Estimates for ideal, clean interfaces

According to estimated r2SCAN+rVV10, the MoTe₂(0001) (P6₃/mmc)/Mg₃Nb₆O₁₁(101̄0) (P3̄m1) interface has an interfacial work of separation of 0.6 J m-2.
At the estimated r2SCAN+rVV10 level, a CuPd(110) coating on wolframite-type ZnWO₄(010) (remark: this method failed a lab check: a work of adhesion's change between two substrates) shows an interfacial work of separation of 0.9 J m-2.
At the estimated r2SCAN+rVV10 level, the Y₂C₃(100) (I4̄3d)/BaMoO₃(100) (Pm3̄m) interface shows an interfacial work of separation of 2.6 J m-2.
According to estimated r2SCAN+rVV10, Fm-3m ThSe(100) on I4mm Pb2ZrTiO6(110) [perovskite (100)] (remark: this method failed a lab check: work of separation) has an interfacial work of separation of 2.3 J m-2.
At the estimated r2SCAN+rVV10 level, the IrO₂(100) (P4₂/mnm)/Mo₂GaC(0001) (P6₃/mmc) interface shows an interfacial work of separation of 4.7 J m-2.
According to estimated r2SCAN+rVV10, the LiH(100) (Fm3̄m)/CuBr(100) (F4̄3m) interface has an interfacial work of separation of 0.6 J m-2.
At the estimated r2SCAN+rVV10 level, the YCuS₂(001) (Pnma)/ZnS(0001)A (P6₃mc) interface shows an interfacial work of separation of 1 J m-2.
According to estimated r2SCAN+rVV10, Pm-3n Mo3Si(110) on F-43m AlP(110) (remark: this method failed a lab check: work of separation) has an interfacial work of separation of 2.8 J m-2.
At the estimated r2SCAN+rVV10 level, the Cu₃Al(100) (Pmmn)/PtTe(0001) (R3̄m) interface shows an interfacial work of separation of 1.3 J m-2.
According to estimated r2SCAN+rVV10, Cmcm HfGe2(001) on Fm-3m YH2(111) has an interfacial work of separation of 1.9 J m-2.
At the estimated r2SCAN+rVV10 level, P63/mmc Ru(10-10) on R-3c CaCO3(10-14) (remark: this method failed a lab check: work of separation) shows an interfacial work of separation of 1 J m-2.
According to estimated r2SCAN+rVV10, the Co₂MnSn(100) (Fm3̄m)/Al(100) (Fm3̄m) interface has an interfacial work of separation of 4.4 J m-2.
According to estimated r2SCAN+rVV10, the Cu(111) (Fm3̄m)/BiVO₄(111̄) (C2/c) interface (remark: this method failed a lab check: work of separation) has an interfacial work of separation of 0.9 J m-2.
According to estimated r2SCAN+rVV10, F-43m NbFeSb(110) on Pnma LaLuO3(001) has an interfacial work of separation of 2.3 J m-2.
At the estimated r2SCAN+rVV10 level, the Ir(100) (Fm3̄m)/Bi₂O₃(010) (P2₁/c) interface (remark: this method failed a lab check: work of separation) shows an interfacial work of separation of 1.3 J m-2.
At the estimated r2SCAN+rVV10 level, P63/mcm Zr5Si3(10-10) on F-43m AlP(110) (remark: this method failed a lab check: work of separation) shows an interfacial work of separation of 2.6 J m-2.